Machine-learning estimates, not calculations

1. Im-3m Fe(100) on P4/nmm ZrSiS(001): ML-predicted r²SCAN+rVV10 separation work 1.76 J/m^2
2. C2 Ni5Ge3(100) on P-3m1 ZrTe2(0001): ML-predicted r²SCAN+rVV10 separation work 1.18 J/m^2
3. YPd3(110) with an Ir(100) overlayer: ML-predicted r²SCAN+rVV10 separation work 3.87 J/m^2
4. BaSi2O5(100) with a NbRu(101) overlayer: ML-predicted r²SCAN+rVV10 (remark: this method failed a lab check: work of separation) separation work 1.18 J/m^2
5. GaGeTe(0001) with a SrMnO3(111) overlayer: ML-predicted r²SCAN+rVV10 separation work 0.52 J/m^2
6. P43212 Y2Ge2O7(100) on R-3m CuAlO2(01-12): ML-predicted r²SCAN+rVV10 separation work 0.97 J/m^2
7. ZrRh3(110) with a TaRu(101) overlayer: ML-predicted r²SCAN+rVV10 separation work 4.89 J/m^2
8. V2MoO8(010) with a CuCl(110) overlayer: ML-predicted r²SCAN+rVV10 separation work 0.82 J/m^2
9. CaI2(0001) with a NaCl(110) overlayer: ML-predicted r²SCAN+rVV10 separation work 0.18 J/m^2
10. Al(001) on RuB2(210) (ruthenium diboride structure): ML-predicted r²SCAN+rVV10 (remark: this method has passed no lab check, and failed one on pairs that react) ideal work of separation (W_sep) 2.75 J/m^2
11. Na(111) with a Nb3Sn(110) overlayer: ML-predicted r²SCAN+rVV10 separation work 1.23 J/m^2
12. Ti(10-11) with a MgAg(110) overlayer: ML-predicted r²SCAN+rVV10 separation work 2.7 J/m^2
13. YPtSb(110) with a TbVO4(100) overlayer: ML-predicted r²SCAN+rVV10 separation work 1.47 J/m^2
14. KMnF3(111) with a Na(110) overlayer: ML-predicted r²SCAN+rVV10 (remark: this method failed a lab check: work of separation) separation work 1.17 J/m^2
15. YScO3(110) with a CaZn2As2(0001) overlayer: ML-predicted r²SCAN+rVV10 separation work 1 J/m^2
16. CaAg(111) with a Pt6Si5(001) overlayer: ML-predicted r²SCAN+rVV10 separation work 2.45 J/m^2
17. cubic ZnS(100) with a B13C2(01-12) overlayer: ML-predicted r²SCAN+rVV10 (remark: this method failed a lab check: work of separation) separation work 2.92 J/m^2
18. Ca(110) with a HfC(100) overlayer: ML-predicted r²SCAN+rVV10 separation work 1.34 J/m^2
19. Ta2C(0001) with a PdSb2(111) overlayer: ML-predicted r²SCAN+rVV10 separation work 3.27 J/m^2
20. CaZnF4(101) with a B6P(10-11) overlayer: ML-predicted r²SCAN+rVV10 separation work 1.87 J/m^2
21. Fm-3m PbSe(110) on Pn-3m Cu2O(110): ML-predicted r²SCAN+rVV10 separation work 1.43 J/m^2
22. BeO(10-10) with a BiF3(010) overlayer: ML-predicted r²SCAN+rVV10 separation work 0.77 J/m^2
23. Hf2Si(001) with a MgAg(100) overlayer: ML-predicted r²SCAN+rVV10 separation work 2.99 J/m^2
24. Pmmn RuB2(100) on Fm-3m Rb2Te(111): ML-predicted r²SCAN+rVV10 (remark: this method failed a lab check: work of separation) separation work 0.58 J/m^2